{"formula": "Sc8Nb4Al2ZnGa4Rh2", "sg": "P4mm", "xc": "ML-r²SCAN", "imaginary dielectric function ε2 (interband only) at 1 eV": 37.7}
{"formula": "Sr2ScGa4 intermetallic", "sg": "Immm", "xc": "ML-r²SCAN", "imaginary dielectric function ε2 (interband only) at 1 eV": 20.4}
{"formula": "ScNiPd intermetallic", "sg": "Pnma", "xc": "ML-r²SCAN", "imaginary dielectric function ε2 (interband only) at 1 eV": 32.9}
{"formula": "Ca4Ni3Pt intermetallic", "sg": "Pmm2", "xc": "ML-r²SCAN", "imaginary dielectric function ε2 (interband only) at 1 eV": 24.4}
{"formula": "YCu3Sb3", "sg": "P4/nmm", "xc": "ML-r²SCAN", "imaginary dielectric function ε2 (interband only) at 1 eV": 27.4}
{"formula": "Gd2AlSi2 (gadolinium aluminum silicide)", "sg": "C2/c", "xc": "ML-r²SCAN", "imaginary dielectric function ε2 (interband only) at 1 eV": 23.5}
{"formula": "Sr12Nb3Zn3Ga3Cu2", "sg": "P2/c", "xc": "ML-r²SCAN", "imaginary dielectric function ε2 (interband only) at 1 eV": 29.9}
{"formula": "ScMg2ZrFe2Si2", "sg": "P-4m2", "xc": "ML-r²SCAN", "imaginary dielectric function ε2 (interband only) at 1 eV": 30.1}
{"formula": "Hf5In2B8 (hafnium indium boride)", "sg": "R-3m", "xc": "ML-r²SCAN", "imaginary dielectric function ε2 (interband only) at 1 eV": 30.4}
{"formula": "La6TlCu2S5 (lanthanum thallium copper sulfide)", "sg": "Immm", "xc": "ML-r2SCAN+rVV10", "imaginary dielectric function ε2 (interband only) at 1 eV": 20.6}
{"formula": "Ta3Fe4Sn intermetallic", "sg": "Pmmm", "xc": "ML-r²SCAN", "imaginary dielectric function ε2 (interband only) at 1 eV": 34.4}
{"formula": "ZrPtSi4 (zirconium platinum silicide)", "sg": "Fmmm", "xc": "ML-r²SCAN", "imaginary dielectric function ε2 (interband only) at 1 eV": 34.2}
{"formula": "Ag4Ir8In intermetallic", "sg": "Pmm2", "xc": "ML-r²SCAN", "imaginary dielectric function ε2 (interband only) at 1 eV": 60}
{"formula": "Ni2AgSn intermetallic", "sg": "Pmmn", "xc": "ML-r²SCAN", "imaginary dielectric function ε2 (interband only) at 1 eV": 15.3}
{"formula": "Pd2YZn2Ga2 intermetallic", "sg": "R-3m", "xc": "ML-r²SCAN", "imaginary dielectric function ε2 (interband only) at 1 eV": 29.7}
{"formula": "RbPd4Sb12 (rubidium palladium antimonide)", "sg": "Im-3", "xc": "ML-r²SCAN", "imaginary dielectric function ε2 (interband only) at 1 eV": 32.8}
{"formula": "Ca3Pd4Ge4", "sg": "I-43m", "xc": "ML-r²SCAN", "imaginary dielectric function ε2 (interband only) at 1 eV": 25.7}
{"formula": "Cu2Au7In intermetallic", "sg": "P-4m2", "xc": "ML-r²SCAN", "imaginary dielectric function ε2 (interband only) at 1 eV": 18.5}
{"formula": "Y3Co13B2 (yttrium cobalt boride)", "sg": "P6/mmm", "xc": "ML-r²SCAN", "imaginary dielectric function ε2 (interband only) at 1 eV": 48.8}
{"formula": "Mg5In intermetallic", "sg": "C2/m", "xc": "ML-r²SCAN", "imaginary dielectric function ε2 (interband only) at 1 eV": 55.3}
{"formula": "Ag6In5 intermetallic", "sg": "C2/m", "xc": "ML-r²SCAN", "imaginary dielectric function ε2 (interband only) at 1 eV": 59}
{"formula": "La2Cu3ZnSi4", "sg": "P-4m2", "xc": "ML-r²SCAN", "imaginary dielectric function ε2 (interband only) at 1 eV": 21.6}
{"formula": "Sr2Au4SnGe3 (strontium gold tin germanide)", "sg": "P-4m2", "xc": "ML-r²SCAN", "imaginary dielectric function ε2 (interband only) at 1 eV": 24.7}
{"formula": "Mg3Cr3Rh8 intermetallic", "sg": "Fmmm", "xc": "ML-r²SCAN", "imaginary dielectric function ε2 (interband only) at 1 eV": 57}
{"formula": "Pd2RhSn", "sg": "P4/mmm", "xc": "ML-r²SCAN", "imaginary dielectric function ε2 (interband only) at 1 eV": 33.7}
{"formula": "SrRhNi11 intermetallic", "sg": "C2/m", "xc": "ML-r²SCAN", "imaginary dielectric function ε2 (interband only) at 1 eV": 46.1}
{"formula": "Nb5Ru4B (niobium ruthenium boride)", "sg": "Cmcm", "xc": "ML-r²SCAN", "imaginary dielectric function ε2 (interband only) at 1 eV": 42.2}
{"formula": "Co5Ni3Ir5Pt2 intermetallic", "sg": "P4mm", "xc": "ML-r²SCAN", "imaginary dielectric function ε2 (interband only) at 1 eV": 71}
{"formula": "Zn3Ga3Ni2 intermetallic", "sg": "P-1", "xc": "ML-r²SCAN", "imaginary dielectric function ε2 (interband only) at 1 eV": 35.9}
{"formula": "MgPdPt14 intermetallic", "sg": "P4/mmm", "xc": "ML-r²SCAN", "imaginary dielectric function ε2 (interband only) at 1 eV": 53.3}
{"formula": "TiNb2Mn3", "sg": "P4/mmm", "xc": "ML-r²SCAN", "imaginary dielectric function ε2 (interband only) at 1 eV": 15.0}
{"formula": "Ba9FeRu2N12 (barium iron ruthenium nitride)", "sg": "C2/m", "xc": "ML-r²SCAN", "imaginary dielectric function ε2 (interband only) at 1 eV": 4.39}